tetragonal SrCoIn2Ga in No. 123 / ML-r2SCAN / reflectance (550 nm): 55.6 %
monoclinic Zr12VCd4Fe in No. 10 / ML-r2SCAN / reflectance (550 nm): 55.7 %
MgSbCoIr in F-43m / ML-r2SCAN / reflectance (550 nm): 46.6 %
Sr9Si7Mo2Pd9 in F-43m / ML-r2SCAN / reflectance (550 nm): 47.5 %
tetragonal MgNb6Al in No. 123 / ML-r2SCAN / reflectance (550 nm): 59.5 %
tetragonal Y4Pd3Sc in No. 135 / ML-r2SCAN / reflectance (550 nm): 51.1 %
orthorhombic Y5SrZn6 in No. 65 / ML-r2SCAN / reflectance (550 nm): 48.9 %
tetragonal Sr2LaCu3 in No. 123 / ML-r2SCAN / reflectance (550 nm): 44.7 %
rhombohedral MnCo2Al4 in No. 166 / ML-r2SCAN / reflectance (550 nm): 47.3 %
monoclinic Y2CuZn2 in No. 12 / ML-r2SCAN / reflectance (550 nm): 57.6 %
tetragonal Ca3Rh2In3Ge in No. 107 / ML-r2SCAN / reflectance (550 nm): 53.2 %
HfMn2Pt9 in P4/mmm / ML-r2SCAN / reflectance (550 nm): 59.1 %
hexagonal YGe2 in No. 194 / ML-r2SCAN / reflectance (550 nm): 58.5 %
Sc6AuC4 in Cmcm / ML-r2SCAN / reflectance (550 nm): 47.1 %
orthorhombic LiO2 (lithium superoxide) in No. 71 / ML-r2SCAN / reflectance (550 nm): 31.5 %
Zr2IrGa3 in Cm / ML-r2SCAN / reflectance (550 nm): 49.4 %